Neither calculated nor measured, every value below is a machine-learned model's estimate of what the named method would find. Some random noise has been added.

Within ML-predicted r2SCAN+rVV10, the work of separation for In2O3(110) (bixbyite structure) coated with CuPd(110), with 5.5 N atoms per square nanometre at the boundary (remark: this method failed a lab check: a work of adhesion's change between two substrates) comes to about 0.5 J/m2.
Here the association energy (energy released on pairing, with all species neutral) for the 1NN complex of an interstitial H atom with a single W atom replacing Si in silicon is given by ML-predicted HSE06 as 1.9 eV.
With ML-predicted r2SCAN, the segregation energy (negative when the best interface site is more stable than a site inside the semiconductor) for Li at an interstitial site placed at the Hf5Si3-on-Si(111) interface (remark: an idealized interface) is -0.7 eV.
ML-predicted HSE06 predicts the binding energy (drop in energy from two distant neutral defects to one neutral pair) for a single F atom replacing Ge adjacent to one Mn atom in an interstitial position in SiGe to be about 2.5 eV.
The ML-predicted r2SCAN number for the solute segregation energy (energy with the dopant at its preferred interface site less that with it in the semiconductor) of Se at a site normally held by Si at the SiGe(001) face beneath a layer of Mg (remark: an idealized interface) is about -4.57 eV.
In this work, the work of separation after relaxation for Rh(111) deposited over B at a dose of 3.8e14 cm^-2 on Hf-ended SrHfO3(101) (orthorhombic perovskite structure) (remark: this method failed a lab check: a work of adhesion's change between two substrates) at the ML-predicted r2SCAN+rVV10 level is 2.4 J/m2.
Going by ML-predicted HSE06, the pair binding energy (neutral charge states, negative if unbound) for the nearest-neighbour pair of Sr occupying one Hf site and one Mn atom in an interstitial position in monoclinic HfO2 should be 5.7 eV.
The ML-predicted HSE06 value of the pair binding energy (neutral charge states, negative if unbound) for Se substituting for Ge immediately neighbouring Zr at a site normally held by Ge in SiGe, ordered as zinc blende (the real alloy is random) is about 1.0 eV.
Evaluating the stepwise interstitial binding energy for the Ag_i defect trapped by the Ga2V complex in silicon (remark: all defects neutral) with ML-predicted HSE06 gives 3.6 eV.
For reference, the ML-predicted HSE06 defect-pair binding energy (all species neutral, positive for attraction) for the nearest-neighbour pair of a single C atom replacing Ge and an interstitial S atom in SiGe is 0.8 eV.
Based on ML-predicted r2SCAN, the relaxed adhesion energy (work per area to split the interface, minimized over which surface keeps the impurity) for YOF(0001) (rhombohedral oxyfluoride structure) coated with RuAl(110), with 5.0 atoms/nm² of O at the boundary (remark: not checked against measurements) is estimated at 0.43 J/m2.
For the defect-pair binding energy (all species neutral, positive for attraction) of the Sc_Ge substitutional defect and substitutional Ni on the Ge site side by side in SiGe (F-43m), ML-predicted HSE06 yields 1.15 eV.
With exchange and correlation described by ML-predicted HSE06, the association energy (energy released on pairing, with all species neutral) for monolayer WS2 with an added B atom on top of the layer sitting right next to substitutional As on the S site is 2.4 eV.
Method: ML-predicted HSE06; property: defect-pair binding energy; structure: substitutional Ta on the Ge site next to one Na atom in an interstitial position in SiGe (F-43m) (remark: all defects neutral); value: about 0.4 eV.
Evaluating the relaxed work of adhesion for Ru(0001) on SrO(110) (rock salt structure) with 12.5 atoms of O per square nanometre between them (remark: this method failed a lab check: a work of adhesion's change between two substrates) with ML-predicted r2SCAN+rVV10 gives 1.26 J/m2.
The ML-predicted HSE06 data give the total neutral-cluster binding energy for the vacancy-centred ZnGa3V cluster in silicon as 5.7 eV.
The ML-predicted HSE06 value of the pair binding energy for the nearest-neighbour pair of one Au atom in place of a host Al atom and the Cl_As substitutional defect in AlAs (remark: all defects neutral) is 3.0 eV.
For the first-neighbour pair formed by an extra Zr atom between lattice sites and Bi substituting for O in tetragonal SrTiO3, the ML-predicted HSE06 defect-pair binding energy (all species neutral, positive for attraction) is about 2.8 eV.
